Machine-learning estimates, not calculations

ML-r²SCAN+rVV10 predicts that Pm-3m YZn(100) on Pca21 CoAsS(010) (remark: this method failed a lab check: work of separation) has a work of separation per unit area of 2.9 J/m^2. ML-r²SCAN+rVV10 gives Y(0001) on LiTaO3(11−20) (lithium niobate structure) (remark: this method failed a lab check: a work of adhesion's change between two substrates) an interface separation energy of 2.4 J/m^2. ML-r²SCAN+rVV10 predicts that Cmmm BiTi8O7(010) on P6/mmm YCu5(10-10) has a work of separation per unit area of 1.9 J/m^2. ML-r²SCAN+rVV10 gives Im-3m Fe(100) on Pnma Ir2Si(001) a work of separation per unit area of 3.8 J/m^2. ML-r²SCAN+rVV10 predicts that the cubic PrH2(111)/hexagonal Zr(10-11) interface has a work of separation per unit area of 2.1 J/m^2. ML-r²SCAN+rVV10 predicts that the rhombohedral InF3(10-14)/rhombohedral TiNb3O6(10-11) interface has a work of separation per unit area of 1.8 J/m^2. ML-r²SCAN+rVV10 gives the hexagonal NiSb(10-11)/orthorhombic ScGe(001) interface a work of separation per unit area of 2.5 J/m^2. ML-r²SCAN+rVV10 gives the H-phase Ti2AlN(0001)/cubic LiBr(100) interface (remark: this method failed a lab check: work of separation) a work of separation per unit area of 0.7 J/m^2. ML-r²SCAN+rVV10 gives the hexagonal Pt2Si3(0001)/cubic Pd3Sn(111) interface a work of separation per unit area of 2.8 J/m^2. ML-r²SCAN+rVV10 gives Tl(0001) in contact with Mo-terminated MoB2(0001) (rhombohedral MoB2 structure) (remark: this method has passed no lab check, and failed one on pairs that react) an interface separation energy of 2.2 J/m^2. ML-r²SCAN+rVV10 predicts that the TaN(10-11) [P-6m2]/cubic CdSe(111)A interface (remark: this method failed a lab check: work of separation) has a work of separation per unit area of 2.4 J/m^2. ML-r²SCAN+rVV10 predicts that the Chevrel-phase Mo3Te4(01-12)/rhombohedral GeTe(11-20) interface (remark: this method failed a lab check: work of separation) has a work of separation per unit area of 0.5 J/m^2. ML-r²SCAN+rVV10 gives the cubic TbHg(100)/face-centered cubic Ac(100) interface a work of separation per unit area of 2 J/m^2. ML-r²SCAN+rVV10 predicts that the monoclinic Co2Al9(001)/half-Heusler LiAlGe(110) interface (remark: this method failed a lab check: work of separation) has a work of separation per unit area of 1.8 J/m^2. ML-r²SCAN+rVV10 gives the hexagonal MoC(10-11)/hexagonal Ta3AlC2(0001) interface a work of separation per unit area of 5.2 J/m^2. ML-r²SCAN+rVV10 predicts that Cmcm Fe3Al2Si4(010) on P63/mmc Ho(10-11) has a work of separation per unit area of 3.3 J/m^2.